# Values estimated by a neural network for known or invented materials

When KCrP₂O₇ (P2₁/c) is calculated with ML-LDA, the E_f is -2.50 eV atom⁻¹.
We ran ML-r2SCAN on the (001) facet of CdMgSbAs (P2₁2₁2₁) and found that its ionization energy is 4.84 eV.
When Sr₃SiO(010) [Pnma]/GaSb(110) [F-43m] is calculated with ML-r2SCAN+rVV10 with HSE06 band edges, the valence-band offset (Sr₃SiO minus GaSb) is 0.12 eV.
We ran ML-r2SCAN on TiCuW₂O₈ (P2/c) and found that its predicted bandgap energy is 0.17 eV.
We ran ML-r2SCAN and HSE06 on Li₆TaNbO₈ (P4₂/mmc) and found that its static dielectric constant is 22.2.
We ran ML-r2SCAN on a learned potential's paths on Rhᵢ migration in Ba₆RhPd (C2/m) (path: the easiest) and found that its E_mig is 0.57 eV.
We ran ML-r2SCAN on Sc in the Al matrix (T = 800 K) and found that its free energy of solute segregation to grain boundaries is -0.36 eV.
We ran ML-HSE06 on Sc₂SbN (P6₃/mmc) and found that its predicted bandgap energy is 0.00 eV.
When K₆HgSe₄ (P6₃mc) is calculated with ML-r2SCAN+rVV10, the bulk modulus B is 20.3 GPa.
We ran ML-r2SCAN on Y₈MnFe₄Sc₂AlO₂₄ (I4₁) and found that its bulk modulus B is 173 GPa.
When a film of LaZn₅(0001) [P6/mmm] on Zn₃Mo₂O₉(001) [P2₁/m] is calculated with ML-r2SCAN+rVV10 with HSE06 band edges (remark: this method failed a lab check), the Schottky barrier Φn is 0.97 eV.
When Cs₃As₂Br₆F₃ (P-3m1) is calculated with ML-r2SCAN+rVV10, the me* is 0.49 mₑ.